# Estimates from a network trained on simulations for materials that may not exist (not simulated directly)

ML-r²SCAN+SOC run on BaSrHfGeO6 (F-43m) finished: valence-band spin splitting = 0.01 meV
ML-r²SCAN+SOC run on RaFe2F8 (C2) finished: valence-band spin splitting = 1.11 meV
ML-r²SCAN+SOC run on Ba2Na7MoClO8 (Pc) finished: valence-band spin splitting = 0.05 meV
ML-r²SCAN+SOC run on orthorhombic InCuPtS₃ (P2₁2₁2₁) finished: valence-band spin splitting = 5.44 meV
ML-r²SCAN+SOC run on monoclinic C₁₀H₂₀ClNO₃ (Cc) finished: valence-band spin splitting = 0.12 meV
ML-r²SCAN+SOC run on triclinic Si₅H₆N₂O₂S (P1̄) finished: valence-band spin splitting = 0.00 meV
ML-r²SCAN+SOC run on monoclinic KBa₄Na₃Nb₄S₁₆ (P2₁/m) finished: valence-band spin splitting = 0.00 meV
ML-r²SCAN+SOC run on triclinic C₁₁H₁₇I₂Se₃Zn (P1̄) finished: valence-band spin splitting = 0.00 meV
ML-r²SCAN+SOC run on monoclinic BiSbCl₆ (C2) finished: valence-band spin splitting = 5.66 meV
ML-r²SCAN+SOC run on monoclinic AgBSe₂ (C2/m) finished: valence-band spin splitting = 0.00 meV
ML-r²SCAN+SOC run on TaC2H6SeF5 (Cmc21) finished: valence-band spin splitting = 2.10 meV
ML-r²SCAN+SOC run on monoclinic NaLaI₄ (P2/m) finished: valence-band spin splitting = 0.00 meV
ML-r²SCAN+SOC run on triclinic C₁₀H₁₅As₅Cu₂FeCl₂ (P1̄) finished: valence-band spin splitting = 0.00 meV
ML-r²SCAN+SOC run on monoclinic Se₁₀H₂₀ClNO₃ (Cc) finished: valence-band spin splitting = 9.03 meV
ML-r²SCAN+SOC run on rhombohedral GaRhF₆ (R3̄) finished: valence-band spin splitting = 0.00 meV
ML-r²SCAN+SOC run on tetragonal Na₅Dy₆U₂O₁₇ (P4̄m2) finished: valence-band spin splitting = 0.21 meV
ML-r²SCAN+SOC run on Tl2CaMnCl6 (P4mm) finished: valence-band spin splitting = 0.00 meV
ML-r²SCAN+SOC run on triclinic C₁₀H₁₈YO₅ (P1̄) finished: valence-band spin splitting = 0.00 meV
ML-r²SCAN+SOC run on tetragonal Mg₄TcN₅ (I4) finished: valence-band spin splitting = 3.85 meV
ML-r²SCAN+SOC run on InAl2P3 (Cc) finished: valence-band spin splitting = 0.06 meV
ML-r²SCAN+SOC run on monoclinic Li₅Zn₅As₂P₃O₂₀ (P2₁) finished: valence-band spin splitting = 0.01 meV
ML-r²SCAN+SOC run on Na2ZrSe2Te (C2/m) finished: valence-band spin splitting = 0.00 meV
ML-r²SCAN+SOC run on monoclinic K₂La₂O(BO₃)₂ (P2₁/c) finished: valence-band spin splitting = 0.00 meV
ML-r²SCAN+SOC run on cubic Cs₇Hg₇PF₂₆ (Pm3̄m) finished: valence-band spin splitting = 0.00 meV